At the ML-r2SCAN shifted to the HSE06 gap level, Y2GeSO8 (space group I-4) shows an Abbe no. of 61.